Surrogate-model predictions

Calculations on the Lu_Si-Fe_i pair in β-Si3N4 with ML-estimated HSE06 yield an energy gain upon Lu_Si(-1) + Fe_i(0) → Lu_Si–Fe_i(-1) of 0.46 eV. Calculations on La on Si's site next to Nb on Hf's site in zircon-type HfSiO4 with estimated HSE06 yield a complex binding energy for total charge -1 of 0.44 eV. With surrogate HSE06, we obtain for a complex of an As_In substitution and a missing In atom in zinc-blende InP (F-43m) (remark: shallow levels aren't counted) a transition level above valence band (0/-1) of 0.55 eV. Calculations on the In_Ga-Cr_i pair in wurtzite GaN (P63mc) with estimated HSE06 yield a defect-pair binding energy for In_Ga(0) + Cr_i(0) → In_Ga–Cr_i(0) of 0.13 eV.